# A fitted model's guesses for materials that may not exist

Ra₆TiO₈ in No. 225, Ho_Ra defect
functional: ML-r2SCAN with HSE06 band edges
remark: further charges may be stable; 4f levels left out
(+1/0) CTL above the VBM: 3.00 eV

a-SiO₂/a-HfO₂ (B oxide layer)
functional: ML-DFT-r2SCAN
remark: a learned potential made the glass; this method failed a lab check; the HfO2 is largely crystalline
ΔV_T: -0.140 V